Surrogate-model predictions

## orthorhombic YF3, Ni(i) carrying total charge +1
ML-r2SCAN results
rate-limiting migration barrier: 1.24 eV

## SnO, W atom at an interstitial site with charge 0, tetragonal
surrogate r2SCAN results
long-range migration barrier: 1.17 eV

## zinc-blende ZnSe, Hf atom at an interstitial site with charge +4
ML-predicted r2SCAN results
migration barrier: 1.78 eV

## bixbyite In2O3, vacancy-mediated C_O (V_O partner) carrying total charge 0
ML-estimated HSE06 results
kinetic barrier to long-range diffusion: 2.05 eV

## germanium, Nb on interstitial sites [+2]
ML-predicted r2SCAN results
migration barrier: 1.53 eV

## BeO (P63mc), C_O bound to a nearest-neighbour O vacancy, q = -2, wurtzite
surrogate r2SCAN results
migration energy: 5.23 eV

## GeO2 (P42/mnm), Mo migration by the vacancy mechanism, rutile, on Ge's site, paired with a vacancy of Ge, charge -2
ML-estimated HSE06 results
migration barrier: 3.32 eV

## Si2N2O (Cmc21), +3 state of Sc_int, orthorhombic
ML-estimated r2SCAN results
migration barrier: 1.02 eV

## rhombohedral YOF, Bi interstitial, q = +3
ML-estimated r2SCAN results
activation energy for migration: 2 eV

## HfZrO4, interstitial N atom in charge state -1, ordered ferroelectric
ML-estimated HSE06 results
migration barrier: 1 eV

## Si3N4 (P63/m), interstitially diffusing Te in charge state -2, β-phase
surrogate HSE06 results
migration energy: 0.21 eV

## rutile TiO2, 0 state of Pd(i)
ML-HSE06 results
activation energy for migration: 0.68 eV

## Au (Fm-3m), Mg_Au–V_Au complex, fcc
ML-estimated r2SCAN results
migration energy: 0.59 eV

## GaN (P63mc), interstitial Ru diffusion, wurtzite, charge +1
estimated HSE06 results
energy barrier for diffusion (excluding formation): 1.44 eV

## TiC (Fm-3m), Ni migration by the vacancy mechanism, rock-salt, on C's site, paired with a vacancy of C
ML-estimated r2SCAN results
diffusion barrier: 4.74 eV

## ZnTe (F-43m), interstitial Sn diffusion, zinc-blende, charge 0
surrogate r2SCAN results
long-range migration barrier: 0.74 eV